Machine-learning estimates for known or invented materials:

Compound  Symmetry  Method  Hole effective mass m_p* [mₑ]
Ba2B2O5  P-1, #2  ML-r²SCAN  6.2
Nb9AsO25  Pma2, #28  ML-r²SCAN  4.2